Values estimated by a neural network for materials that may not exist.

V<sub>3</sub>TiAl<sub>2</sub>C<sub>2</sub> (#194) was studied in ML-r²SCAN, where its bulk modulus B equals 177 GPa.